# Values estimated by a neural network for possibly hypothetical materials

Ga0.8125In0.1875As/Ge0.9375Si0.0625 heterojunction on GaAs(001) | ML-HSE06 + SOC (remark: this method failed a lab check) | Ec(Si0.0625Ge0.9375) - Ec(In0.1875Ga0.8125As) 0.19 eV